compound & space group & theory & bulk modulus B [GPa] \\
\hline
rhombohedral Al2GeTe & R-3m, no. 166 & ML-r²SCAN+rVV10 & 36.2 \\
trigonal Pa3TlO8 & P-3m1, no. 164 & ML-r²SCAN+rVV10 & 104 \\